# A fitted model's guesses (not simulated directly)

ML-r2SCAN meta-GGA run on Pb3Sr3(TeO6)(PO4)2 (space group P321) (remark: without LO-TO splitting) finished: maximum zone-center phonon frequency (no LO-TO splitting) = 1029 cm-1
ML-HSE06 hybrid DFT run on trigonal B1 N6 P3 (space group P3, No. 143), Va_N center (remark: further charges may be stable) finished: transition level ε(+1/0) measured from the VBM = 2.35 eV
ML-r2SCAN with HSE06 band edges run on cubic magnesium selenide (MgSe) (space group Fm-3m, No. 225), Sb_Se center (remark: further charges may be stable) finished: transition level ε(+1/0) measured from the VBM = 0.77 eV
ML-r2SCAN meta-GGA run on cubic Ga1 Ir2 Mg1 (space group Fm-3m, No. 225) finished: unscreened plasma frequency = 7.22 eV